However they are worded, all statements below give machine-learned estimates of the named method's results, not calculations or measurements. Some random noise has been added.

In ML-r2SCAN, the segregation energy associated with the Sc interstitial at the ErAs (rock salt)/Ge(110) interface (remark: an idealized interface) is -0.8 eV.
As for the Nb interstitial sitting between the NbGe2 (CrSi2 type) film and the SiGe(110) surface (remark: an idealized interface), the interfacial segregation energy with ML-r2SCAN comes out at about -2.82 eV.
The interface segregation energy that ML-r2SCAN assigns to Cu at an interstitial site at an interface site in the amorphous Al2Ti2O7/Si(001) stack (remark: an idealized interface; a learned potential made the glass) is -0.1 eV.
For an interface between Cr (bcc) and Ge(001) containing a single Te atom replacing Ge (remark: an idealized interface), ML-r2SCAN gives the segregation energy (negative when the best interface site is more stable than a site inside the semiconductor) as -3.1 eV.
Method: ML-r2SCAN; property: segregation energy; structure: substitutional N on the Si site at an interface site in the BaSi/Si(001) stack (remark: an idealized interface); value: -2.3 eV.
Turning to the Be_Si substitutional defect at the interface of SiGe(001) with an overlayer of MgY (remark: an idealized interface), the ML-r2SCAN segregation energy (minimum dopant energy over interface sites minus its energy within the semiconductor) amounts to -1.07 eV.
[ML-r2SCAN] The best-site segregation energy (interface minus semiconductor interior) for a substitutional In atom where EuSi2 meets Si(001) (remark: an idealized interface) is -1.21 eV.
For the Li interstitial placed at the amorphous Zr0.9Al0.1O1.95-on-Si(001) interface (remark: an idealized interface; a learned potential made the glass), we find the ML-r2SCAN segregation energy (best interface site versus semiconductor bulk, negative values favour pile-up) to be -1.46 eV.
ML-r2SCAN puts the segregation energy (dopant energy at the best interface site minus that inside the semiconductor) for one Te atom in place of a host Si atom located at the Si(111)/TiCu2Al boundary (remark: an idealized interface) at -1.98 eV.
The table lists the ML-r2SCAN interface segregation energy (referenced to the dopant inside the semiconductor, negative if the best interface site attracts it) for an interstitial C atom at the Si(001) face beneath a layer of Pb (fcc) (remark: an idealized interface) as about -1.60 eV.
Within the ML-r2SCAN approximation, the interfacial dopant segregation energy for the amorphous Y0.9Hf0.1O1.55/SiGe3(001) interface with Cr at an interstitial site (remark: an idealized interface; a learned potential made the glass) takes the value about -1.5 eV.
